Estimated by a model fitted to DFT

1. film of Im-3m Nb(100) on R-3m HgIn(01-12): ML-predicted r²SCAN+rVV10 work of separation 2.6 J/m²
2. film of P6<sub>3</sub>mc ZnO(10-10) on Pnma GdScO<sub>3</sub>(110): ML-predicted r²SCAN+rVV10 work of separation 1.5 J/m²
3. I4/mmm MoSi2(101) on Pm-3m RuAl(100): ML-predicted r²SCAN+rVV10 work of separation 5.9 J/m²
4. film of P6/mmm YCu<sub>5</sub>(10-10) on P6<sub>3</sub>/mmc Pt<sub>2</sub>B(0001): ML-predicted r²SCAN+rVV10 work of separation 4 J/m²
5. film of P4/nmm LaOBr(001) on R-3m Ba<sub>2</sub>PCl(10-14): ML-predicted r²SCAN+rVV10 work of separation 0.3 J/m²
6. Fm-3m Ca(111) on Pm-3m NdB6(111): ML-predicted r²SCAN+rVV10 work of separation 1.5 J/m²
7. film of Im-3m Mo(111) on P-3m1 Pr<sub>2</sub>O<sub>2</sub>S(01-11): ML-predicted r²SCAN+rVV10 (remark: this method failed a lab check: work of separation) work of separation 1.7 J/m²
8. film of C2/m CuAl(11-2) on P2<sub>1</sub>/m Ta<sub>2</sub>Se<sub>3</sub>(10-1): ML-predicted r²SCAN+rVV10 work of separation 0.9 J/m²
9. Fm-3m InTe(110) on I4/mmm TiH2(101): ML-predicted r²SCAN+rVV10 work of separation 1 J/m²
10. I4/mmm NbGa3(112) on P21/m ZrSe3(001): ML-predicted r²SCAN+rVV10 (remark: this method failed a lab check: work of separation) work of separation 0.8 J/m²
11. film of P6<sub>3</sub>/mmc Ho(10-10) on P4<sub>2</sub>/mnm TiO<sub>2</sub>(100): ML-predicted r²SCAN+rVV10 (remark: this method failed a lab check: work of separation) work of separation 2.8 J/m²
12. Al(111) on top of polar orthorhombic hafnia-type HfO<sub>2</sub>(100): ML-predicted r²SCAN+rVV10 (remark: this method failed a lab check: a work of adhesion's change between two substrates) work of separation 1.2 J/m²
13. film of Pm-3m ScPt(111) on Pnnm Pd<sub>2</sub>B(010): ML-predicted r²SCAN+rVV10 work of separation 3.2 J/m²
14. film of I4/mmm Rb<sub>2</sub>HgO<sub>2</sub>(001) on Pm-3m BaSnO<sub>3</sub>(110): ML-predicted r²SCAN+rVV10 work of separation 0.4 J/m²
15. film of C2/m TiO(201) on Im-3m Mo(110): ML-predicted r²SCAN+rVV10 work of separation 3.3 J/m²
16. film of Cmcm TiSi<sub>2</sub>(010) on I4/mmm MoSi<sub>2</sub>(001): ML-predicted r²SCAN+rVV10 work of separation 3.3 J/m²